* Y6Sc6CN4O(103) surface [No. 139]: ML-r²SCAN surface energy γ 1.3 J/m^2